Surrogate-model predictions

compound; functional; remark; work per unit area to separate the interface into two free surfaces [J m⁻²]
P63/mmc Sr(0001) on Fm-3m HfO2(111); surrogate r2SCAN+rVV10; this method failed a lab check: work of separation; 0.96